Formula & Symmetry & System & Functional & Remark & Result \\
\hline
BiNi on amorphous SiO2 & - & - & ML-r2SCAN & a learned potential made the glass; this method failed a lab check & effective work function 4.09 eV \\
GaGeTi$_{4}$ & P$\bar{6}$m2, hexagonal & - & ML-PBEsol & - & bulk modulus 136 GPa \\
BaBiLaO$_{6}$Sr (001) & P$\bar{1}$, triclinic & from the bulk band edges & ML-HSE06 & - & ionization potential 5.51 eV \\
ordered BeSe$_{0.2}$S$_{0.8}$ & I$\bar{4}$m2, tetragonal & beryllium vacancy defect (Vac$_{\mathrm{Be}}$) & ML-HSE06 & further charges may be stable & transition level above valence band (0/-1) 0.90 eV \\
Ta4Zr25 & Pnma & - & ML-r2SCAN & - & shear modulus 41.5 GPa \\
AgScO$_{2}$(0001) (R$\bar{3}$m) on La$_{3}$TaO$_{7}$(001) (Cmcm) & - & - & ML-r2SCAN+rVV10 & this method failed a lab check & work of separation 1.77 J/m² \\
As$_{2}$Co$_{2}$Sm & P4/nmm, tetragonal & - & ML-r2SCAN & - & resistivity at 300 K 35.7 μΩ cm \\
Pt$_{2}$S$_{10}$Ti$_{3}$ (010) & P2/c, monoclinic & - & ML-RPBE & - & adsorption energy of CO by RPBE -0.44 eV \\
Ca$_{8}$N$_{5}$ (100) & F$\bar{4}$3m, cubic & - & ML-r2SCAN & - & work function 2.60 eV \\
monolayer WS2 on Rh(100) & - & - & ML-r2SCAN+rVV10 & - & unrelaxed work of separation 1.66 J/m² \\
ordered Hg$_{0.75}$Zn$_{0.25}$S & I$\bar{4}$2m, tetragonal & bromine at an interstitial site (Br$_{\mathrm{i}}$) & an ML model of the study of a defect (r2SCAN, against HSE06's band edges) & further charges may be stable & defect's formation energy in mid-gap, under the growth that favours it 1.87 eV \\
KSnCoCl5 & C2/c & - & ML-r2SCAN+U+rVV10 & - & mean electron mass 11.9 electron masses \\
Cd2MnO3 & Cmc21 & - & ML-HSE06 & - & energy of formation -1.34 eV per atom \\
Ba$_{7}$Cu$_{11}$O$_{20}$Y & Immm, orthorhombic & - & ML-r2SCAN & - & predicted band gap 0.00 eV \\
OPb$_{2}$ & I4$_{1}$22, tetragonal & - & ML-r2SCAN+rVV10 & - & predicted band gap 0.00 eV \\
W$_{3}$Cr/HfSiO$_{4}$ interface & - & - & ML-r2SCAN & a learned potential made the glass; this method failed a lab check & effective work function 4.22 eV \\